Predictions of a model fitted to DFT for known or invented materials

Q: What does ML-r2SCAN with hybrid band edges give for a Sm₀.₉Zr₀.₁O₁.₅₅/GaN stack (remark: a learned potential made the glass; this method failed a lab check; 4f levels left out)?
A: The conduction-band offset ΔEc (Sm₀.₉Zr₀.₁O₁.₅₅ relative to GaN) is 1.29 eV.

Q: What does ML-r2SCAN with hybrid band edges give for an Al₀.₆Hf₀.₄O₁.₂₄N₀.₃₁/1L-MoTe₂ stack (remark: a learned potential made the glass; this method failed a lab check)?
A: The conduction-band offset ΔEc (Al₀.₆Hf₀.₄O₁.₂₄N₀.₃₁ relative to MoTe₂) is 1.54 eV.

Task: estimate the ML-r2SCAN with hybrid band edges result for an Al₀.₉Mg₀.₁O₁.₄₅/GaN stack (remark: a learned potential made the glass; this method failed a lab check).
Answer: conduction-band offset ΔEc (Al₀.₉Mg₀.₁O₁.₄₅ relative to GaN) 2.46 eV

Task: estimate the ML-r2SCAN with hybrid band edges result for amorphous La0.9Ho0.1O0.91N0.39 on GaN (remark: a learned potential made the glass; this method failed a lab check; 4f levels left out).
Answer: conduction-band offset ΔEc (La₀.₉Ho₀.₁O₀.₉₁N₀.₃₉ relative to GaN) 0.53 eV

Q: What does ML-r2SCAN with hybrid band edges give for a Ba₀.₉In₀.₁O₁.₀₅/SiGe stack (remark: a learned potential made the glass; this method failed a lab check)?
A: The conduction-band offset ΔEc (Ba₀.₉In₀.₁O₁.₀₅ relative to SiGe) is 1.00 eV.

Q: What does ML-r2SCAN with hybrid band edges give for amorphous Si0.9B0.1O0.78N0.78 on GaN (remark: a learned potential made the glass; this method failed a lab check)?
A: The conduction-band offset ΔEc (Si₀.₉B₀.₁O₀.₇₈N₀.₇₈ relative to GaN) is 3.19 eV.

Q: What does ML-r2SCAN with hybrid band edges give for a Ti₀.₇Sn₀.₃O₁.₇₁P₀.₁₉/4H-SiC stack (remark: a learned potential made the glass; this method failed a lab check)?
A: The conduction-band offset ΔEc (Ti₀.₇Sn₀.₃O₁.₇₁P₀.₁₉ relative to 4H-SiC) is -0.09 eV.

Q: What does ML-r2SCAN with hybrid band edges give for a Hf₀.₉Ti₀.₁O₁.₇₁N₀.₁₉/4H-SiC stack (remark: a learned potential made the glass; this method failed a lab check)?
A: The conduction-band offset ΔEc (Hf₀.₉Ti₀.₁O₁.₇₁N₀.₁₉ relative to 4H-SiC) is 0.31 eV.